Predictions of a model fitted to DFT for known or invented materials

Within ML-r2SCAN+rVV10 shifted to the HSE06 gap, RbK4Cl6 (P4/mnc, no. 128) is found to have a long-wavelength limit of the optical refractive index n∞ of 1.588.
Within ML-r2SCAN+rVV10 shifted to the HSE06 gap, VZrSrBaSe5 (Cmcm, no. 63) is found to have a long-wavelength limit of the optical refractive index n∞ of 2.83.
Within ML-r2SCAN shifted to the HSE06 gap, Y2CaO4 (Pnma, no. 62) is found to have a long-wavelength limit of the optical refractive index n∞ of 1.92.
BaCa3Cu8(BO3)8 (P222) was studied in ML-r2SCAN shifted to the HSE06 gap, where its long-wavelength limit of the optical refractive index n∞ equals 1.80.
Within ML-r2SCAN+rVV10 shifted to the HSE06 gap, Gd4SnTe7 (P-3m1) is found to have a long-wavelength limit of the optical refractive index n∞ of 3.33.
BaMg30MnSe32 (P4/mmm) was studied in ML-r2SCAN+U shifted to the HSE06 gap, where its long-wavelength limit of the optical refractive index n∞ equals 2.36.
Cu3BaO6H6Br2 (Pm, no. 6) was studied in ML-r2SCAN+U shifted to the HSE06 gap, where its long-wavelength limit of the optical refractive index n∞ equals 1.80.
Li3InBr6 (P-62m) was studied in ML-r2SCAN shifted to the HSE06 gap, where its long-wavelength limit of the optical refractive index n∞ equals 1.89.